Properties predicted by machine learning for real and hypothetical materials

NaPt4Cd8 (I4/mmm, no. 139) by ML-r2SCAN → wavelength (dip in reflectance) 430 nm